Properties predicted by machine learning for possibly hypothetical materials

Crystal & Symmetry & System & Functional & Remark & Result \\
\hline
Hf$_3$NbO & Pm-3m, #221 & (100) facet & ML-DFT-r2SCAN & - & surface energy 1.80 J m⁻² \\
Si$_{0.46875}$Ge$_{0.53125}$–Si$_{0.28125}$Ge$_{0.59375}$Sn$_{0.125}$ heterointerface, (001) orientation, at the in-plane lattice constant of Si$_{0.40625}$Ge$_{0.59375}$ & - & - & ML-HSE06 + SOC & this method failed a lab check & VBO (first layer relative to the second layer) -0.46 eV \\
ML WSe$_2$ on a CoSi$_2$(110) electrode & - & - & ML-r²SCAN+rVV10 & - & work of adhesion W$_{adh}$ for rigid separation 0.51 J m⁻² \\
BaLaAuSe3 & Cmcm & - & ML-GW (G0W0@r²SCAN) & - & estimated electronic band gap 2.47 eV \\
La$_2$Pt$_4$P$_3$Sn & P-4m2, #115 & - & ML-DFT-r2SCAN & - & shear elastic modulus 41.0 GPa \\
gold in iridium at 550 K & - & - & ML-DFT-r2SCAN & - & GB segregation free energy -0.71 eV \\
MgZn$_4$Te$_5$ & I-4m2, #119 & Te-on-Zn antisite defect, under the most favorable growth conditions for the defect & ML-r²SCAN+rVV10 with HSE06 band edges & further charges may be stable & formation energy (E$_F$ = E$_g$/2) 1.76 eV \\
amorphous Lu0.7Zr0.3O1.65 on monolayer MoTe2 & - & - & ML-r²SCAN with hybrid band edges & a learned potential made the glass; this method failed a lab check & conduction band discontinuity (insulator relative to the semiconductor) 2.47 eV \\
ZrTi$_2$InAsO$_3$ & P6$_3$mc, #186 & - & ML-DFT-HSE06 & - & estimated electronic band gap 0.00 eV \\
MgAlIr & Imma, #74 & (103) facet & ML-DFT-r2SCAN & - & vacuum work function 4.09 eV \\
In$_{0.1875}$Al$_{0.8125}$Sb–Al$_{0.375}$Ga$_{0.625}$Sb heterointerface, (110) orientation, at the in-plane lattice constant of GaSb & - & - & ML-HSE06 + SOC & this method failed a lab check & CBO (second layer relative to the first layer) -0.07 eV \\
BaVSi$_2$O$_7$ & I4/m, #87 & (001) facet, from the bulk band edges & ML-DFT-HSE06 & - & ionization potential (IP) 5.73 eV \\